Surrogate-model predictions

Compound  Space group  Case  Theory  Remark  Result
monoclinic HfO2  -  substitutional Na on the Hf sublattice next to interstitial K  surrogate HSE06  shallow levels aren't counted  energy of the +1/0 transition above the valence band top 0.55 eV
4H-SiC  -  F_Si substitution next to Mg replacing a Si atom  ML-estimated HSE06  shallow levels aren't counted  (-1/-2) level measured from the valence band maximum 2.67 eV
monoclinic ZrO2  -  nearest-neighbour pair of As occupying one Zr site and In at a site normally held by Zr  ML-estimated HSE06  shallow levels aren't counted  transition level for -2/-4 relative to the VBM 4.76 eV
anatase TiO2  -  nearest-neighbor pair of Mg on the Ti site and Hf at a Ti site  ML-predicted HSE06  shallow levels aren't counted  0/-2 thermodynamic level (from VBM) 1.15 eV
low quartz (SiO2)  -  As_Si substitution paired with interstitial potassium  ML-predicted HSE06  shallow levels aren't counted  transition level above valence band (+1/0) 3.02 eV
wurtzite GaN  -  nearest-neighbour configuration of the Ga vacancy and the Li interstitial  ML-HSE06  shallow levels aren't counted  0/-1 charge-state transition energy above the VBM 1.05 eV
diamond cubic Si  Fd-3m  Bi on the Si sublattice next to F substituting for Si  ML-predicted HSE06  shallow levels aren't counted  transition level for 0/-1 relative to the VBM 1.07 eV
2H-AlN  -  complex of Mn at an interstitial site and the Co_i defect at nearest-neighbour separation  estimated HSE06  shallow levels aren't counted  thermodynamic charge transition level (+4/+3) from the valence band 1.11 eV
Hf0.5Zr0.5O2 in hafnia's polar orthorhombic form, with Hf and Zr in alternate (001) planes  -  nearest-neighbour pair of the La-on-Hf substitution and substitutional C on the Hf site  estimated HSE06  shallow levels aren't counted  (+1/0) level measured from the valence band maximum 0.9 eV
alpha-Al2O3  R-3c  Fe interstitial paired with a single Ni interstitial at nearest-neighbour distance  ML-estimated HSE06  shallow levels aren't counted  ε(+3/+2) − E_V 2.54 eV
bulk 2H-MoS2  -  complex of K replacing a Mo atom and Nb at a Mo site  surrogate HSE06  shallow levels aren't counted  transition level above valence band (0/-1) 0.43 eV
β-Si3N4  -  complex of boron at a silicon site and a P_N substitution  ML-HSE06  shallow levels aren't counted  ε(0/-1) above the valence band maximum 2.03 eV
germanium  -  complex of an interstitial O atom and a single Zn atom replacing Ge at nearest-neighbour separation  ML-HSE06  shallow levels aren't counted  position of the 0/-1 level above the VBM 0.08 eV
β-Ga2O3  C2/m  calcium substituting for gallium next to magnesium on the gallium site  ML-HSE06  shallow levels aren't counted  -1/-2 ionization level above the VBM 1.47 eV
bixbyite In2O3  -  Ca-on-In substitution next to La at a site normally held by In  surrogate HSE06  shallow levels aren't counted  transition level above valence band (0/-1) 0.91 eV